Learned estimates of DFT results for materials that may not exist

With ML-r2SCAN+rVV10, we obtain for a-P2O5–SnO2–Al2O3–Ga2O3 (85.7 mol% P2O5, 9.5 mol% SnO2, 2.9 mol% Al2O3, 1.9 mol% Ga2O3) (remark: a learned potential made the glass) an average cation CN of 4.20.
Calculations on CdIn3Sn2 (No. 123) with ML-r2SCAN meta-GGA yield a formation energy per atom including spin-orbit coupling of 0.11 eV atom⁻¹.
With ML-r2SCAN+U, we obtain for CuCdAs2O7 (No. 1) an elastic modulus (E) of 93 GPa.
Calculations on Zr7VAs7Pd3 (No. 186) with ML-r2SCAN meta-GGA yield an imaginary dielectric function ε2 (interband only) at 3 eV of 13.7.